The (100) surface of LiCa2SbP (space group Cmcm) was studied in ML-DFT (LDA), where its surface energy equals 0.74 J/m².